ML-r²SCAN on a learned potential's paths gives v_Mg migration in MgO3Zr (space group No. 62) (ion charge: 2, path: the easiest) a diffusion energy barrier of 2.40 eV.
ML-HSE06 on a learned potential's paths gives v_O migration in ErHOSe (space group No. 127) (ion charge: -2, path: the easiest) a diffusion energy barrier of 0.90 eV.
ML-r²SCAN on a learned potential's paths gives v_Ga migration in Ga3RhSr (space group No. 63) (path: the easiest) a diffusion energy barrier of 0.82 eV.
ML-HSE06 on a learned potential's paths gives Zn migration by the vacancy mechanism in CaZn3Ni4O8 (space group P21) (charge: 2, path: the easiest) a diffusion energy barrier of 0.98 eV.
ML-r²SCAN on a learned potential's paths predicts that Sr_i diffusion in O16Sr2Zr7 (space group No. 148) (ion charge: 2, path: the easiest) has a diffusion energy barrier of 1.65 eV.
ML-HSE06 on a learned potential's paths gives Li migration by the interstitial mechanism in Cs2LiTiSb2 (space group Ibam) (charge: 3, path: the easiest) a diffusion energy barrier of 0.43 eV.
ML-HSE06 on a learned potential's paths predicts that Sr_i diffusion in O13Sr2Ta6 (space group No. 12) (ion charge: 2, path: the easiest) has a diffusion energy barrier of 2.46 eV.
ML-HSE06 on a learned potential's paths predicts that v_O migration in AlO4Ta (space group No. 12) (ion charge: -2, path: the easiest) has a diffusion energy barrier of 0.92 eV.
ML-r²SCAN on a learned potential's paths predicts that v_Cu migration in stannite Cu2HgS4Sn (ion charge: 1, path: the easiest) has a diffusion energy barrier of 1.08 eV.
ML-r²SCAN on a learned potential's paths predicts that O_i diffusion in O3Pt2 (space group No. 8) (path: the easiest) has a diffusion energy barrier of 0.76 eV.
ML-r²SCAN on a learned potential's paths predicts that Al migration by the vacancy mechanism in Ca3Al3O (space group Fd-3m) (path: the easiest) has a diffusion energy barrier of 1.09 eV.
ML-r²SCAN on a learned potential's paths predicts that Ca migration by the vacancy mechanism in Ca5(AsO4)3F (space group P63/m) (charge: 2, path: the easiest) has a diffusion energy barrier of 1.28 eV.
ML-HSE06 on a learned potential's paths gives Na_i diffusion in Hg2MgNa2O2Se2 (space group No. 139) (ion charge: 1, path: the easiest) a diffusion energy barrier of 0.17 eV.
ML-r²SCAN on a learned potential's paths predicts that Mg_i diffusion in Mg3Nb3P (space group No. 227) (path: the easiest) has a diffusion energy barrier of 0.33 eV.
ML-HSE06 on a learned potential's paths gives Pb migration by the interstitial mechanism in PbHfSi3O9 (space group P-6c2) (charge: 2, path: the easiest) a diffusion energy barrier of 1.07 eV.
ML-r²SCAN on a learned potential's paths predicts that v_Zn migration in CdS3Zn2 (space group No. 43) (ion charge: 2, path: the easiest) has a diffusion energy barrier of 1.18 eV.
ML-r²SCAN on a learned potential's paths gives v_Ge migration in Al2Ca3Ge4 (space group No. 12) (path: the easiest) a diffusion energy barrier of 0.90 eV.
ML-r²SCAN on a learned potential's paths gives Si migration by the vacancy mechanism in Nb4MoSi3 (space group I4/mcm) (path: the easiest) a diffusion energy barrier of 1.46 eV.
ML-r²SCAN on a learned potential's paths gives Li migration by the vacancy mechanism in Li6Ca2Y3Ni10 (space group P1) (path: the easiest) a diffusion energy barrier of 0.43 eV.
ML-r²SCAN on a learned potential's paths predicts that Ge_i diffusion in fcc Ge (path: the easiest) has a diffusion energy barrier of 0.10 eV.
ML-HSE06 on a learned potential's paths predicts that v_Cu migration in CuMn2O3 (space group No. 166) (ion charge: 1, path: the easiest) has a diffusion energy barrier of 0.78 eV.
ML-HSE06 on a learned potential's paths gives v_Ag migration in Ag2S2Se2SiZn (space group No. 5) (ion charge: 1, path: the easiest) a diffusion energy barrier of 0.38 eV.
ML-r²SCAN on a learned potential's paths predicts that v_Si migration in ordered TiGe0.5Si1.5 (space group No. 20) (path: the easiest) has a diffusion energy barrier of 0.49 eV.
ML-r²SCAN on a learned potential's paths predicts that Zn_i diffusion in FeTi3Zn3 (space group No. 227) (path: the easiest) has a diffusion energy barrier of 0.33 eV.
ML-HSE06 on a learned potential's paths gives La migration by the interstitial mechanism in LaAs4 (space group P21/c) (charge: 2, path: the easiest) a diffusion energy barrier of 0.99 eV.
ML-r²SCAN+rVV10 on a learned potential's paths predicts that v_O migration in HfO2 (space group No. 164) (ion charge: -2, path: the easiest) has a diffusion energy barrier of 0.82 eV.
ML-r²SCAN on a learned potential's paths gives v_W migration in W5Zn3 (space group No. 140) (path: the easiest) a diffusion energy barrier of 2.33 eV.
ML-r²SCAN on a learned potential's paths gives v_C migration in CNbPTi (space group No. 186) (path: the easiest) a diffusion energy barrier of 3.54 eV.
ML-HSE06 on a learned potential's paths gives P migration by the interstitial mechanism in RaSmCdPSe2 (space group Cmcm) (charge: 1, path: the easiest) a diffusion energy barrier of 0.74 eV.
ML-r²SCAN on a learned potential's paths gives v_As migration in AsGaO6Ti (space group No. 30) (ion charge: 2, path: the easiest) a diffusion energy barrier of 2.41 eV.
ML-r²SCAN+rVV10 on a learned potential's paths predicts that Ag migration by the vacancy mechanism in AgAlSe2 (space group I-42d) (charge: 1, path: the easiest) has a diffusion energy barrier of 0.39 eV.
ML-r²SCAN on a learned potential's paths predicts that v_B migration in B2Co2Lu (space group No. 139) (path: the easiest) has a diffusion energy barrier of 3.60 eV.